Estimates, from a fitted model

For each compound: ML-estimated lattice constant a [angstroms]; ML-estimated coefficient of thermal conductivity [W/mK]; ML-estimated Debye temperature [kelvin]; ML-estimated enthalpy of formation ΔH_f [eV atom⁻¹]; ML-estimated linear thermal expansion coefficient [×10⁻⁶ K⁻¹]
GaFe3O (#221) 3.745, 12, 449, -0.62, 11.4
Sc2Ga10Rh3 (#127) 7.12, 20, 336, -0.62, 14.5
NiBiRh (#189) 5.997, 10, 217, -0.09, 13.3
Na2ZnSiTe4 (#121) 8.19, 0.77, 166, -0.63, 26.3
Rb4Al2Pd7 (#166) 6.264, 27, 173, -0.37, 23.1
NaNiAs2CrO11 (#178) 7.42, 2.6, 372, -1.45, 12.0
ScAgSe2 (#113) 5.399, 1.1, 227, -1.24, 14.4
Ca0.5Nd3.5Bi3 (#220) 9.51, 2.7, 183, -1.06, 13.5
Zr6FeP2 (#189) 7.44, 12, 370, -0.88, 9.5
silver(I) hexafluorophosphate (#148) 5.844, 0.8, 179, -2.41, 27.0
CoO3 (#204) 6.249, 7.7, 425, -0.61, 17.2
Lu2O2(CN2) (#164) 3.749, 5.8, 294, -2.31, 7.0
NaFeCr4O8 (#119) 7.63, 5.3, 545, -2.22, 8.3
YbZn0.95Ga0.05 (#221) 4.122, 22, 205, -0.38, 19.9
NdMn3Ni4O12 (#204) 7.68, 3.9, 556, -1.89, 9.5
Ta2SnNi3 (#194) 5.239, 9, 270, -0.29, 9.7
Sm2.14Si2Mg0.86 (P4/mbm) 7.45, 7.5, 363, -0.74, 11.7
BaTb2FeS5 (#140) 8.60, 0.9, 277, -1.97, 14.2
Sr2LaTaCu2O8 (P4/mmm) 3.959, 2.7, 419, -2.71, 11.9
NaEr0.7Ho0.3Se2 (#166) 4.194, 2.2, 243, -1.90, 17.0
YNi3B (#221) 4.136, 24, 400, -0.50, 10.6
NaIn0.985Ga0.015Si (#129) 4.611, 2.1, 243, -0.14, 25.5
YP4Rh4 (#142) 8.24, 14, 407, -0.98, 10.3
Ba3Nd2Fe2As2O5 (#139) 4.178, 1.9, 287, -2.42, 13.2
Y3GaFeTe7 (P63) 10.82, 0.9, 202, -1.11, 12.7
GdCo4B4 (I41/acd) 7.02, 18, 550, -0.45, 8.8
NdCoSbO (P4/nmm) 4.132, 7.1, 300, -1.73, 13.1
GaSiY (#186) 4.083, 22, 395, -0.67, 12.2
Gd(PIr)2 (P3221) 6.183, 4.9, 283, -1.08, 9.0
Ca0.4Nd1.6CoO4 (I4/mmm) 4.622, 2.4, 418, -2.94, 11.4
Sr2Si2O6F (#227) 10.12, 2.0, 501, -3.46, 11.0
Pr0.05Y0.95Rh3Ge (Pm-3m) 4.949, 8, 330, -0.79, 10.2